ML-r2SCAN+rVV10 predicts that ZrGaSeS glass (atomic ratio Zr:Ga:Se:S = 74:10:5:11) (remark: a learned potential made the glass) has a modulus of elasticity in tension of 94 GPa.